Estimated by a model fitted to DFT

formula & theory & remark & work of separation W$_{sep}$ [J m⁻²] \\
\hline
AgGaSe$_2$(101) (I-42d)/PbS(110) (Fm-3m) stack & ML-r2SCAN+rVV10 & - & 0.53 \\
W(110) (Im-3m)/FeGa$_3$(101) (P4$_2$/mnm) stack & ML-r2SCAN+rVV10 & this method failed a lab check: work of separation & 3.91 \\
NbSe$_2$(0001) (P6$_3$/mmc)/Nb$_3$Pt(100) (Pm-3n) stack & ML-r2SCAN+rVV10 & - & 2.31 \\
Ag(001) on HfO2(101) (tetragonal zirconia structure) & ML-r2SCAN+rVV10 & this method failed a lab check: a work of adhesion's change between two substrates & 0.76 \\
Tc(0001) (P6$_3$/mmc)/SrSb$_2$O$_6$(11-20) (P-31m) stack & ML-r2SCAN+rVV10 & this method failed a lab check: work of separation & 2.81 \\
RuAl(110) on HfSi$_2$(101) & ML-r2SCAN+rVV10 & this method has passed no lab check, and failed one on pairs that react & 3.61 \\
Li(110) on VB(101) & ML-r2SCAN+rVV10 & this method has passed no lab check, and failed one on pairs that react & 2.34 \\
Al(111) on tetragonal zirconia-structured ZrO$_2$(001) & ML-r2SCAN+rVV10 & this method failed a lab check: a work of adhesion's change between two substrates & 1.27 \\
TiRu(110) (Pm-3m)/YPtSb(100) (F-43m) stack & ML-r2SCAN+rVV10 & this method failed a lab check: work of separation & 2.44 \\
Pm-3m ZrRu(110) on Pnma Sb2S3(100) & ML-r2SCAN+rVV10 & this method failed a lab check: work of separation & 2.51 \\
V$_2$AlC(0001) (P6$_3$/mmc)/Pd$_2$Si(11-21) (P-62m) stack & ML-r2SCAN+rVV10 & - & 4.5 \\
Pm-3n Nb3Te(111) on I4/mcm W2B(101) & ML-r2SCAN+rVV10 & - & 4.95 \\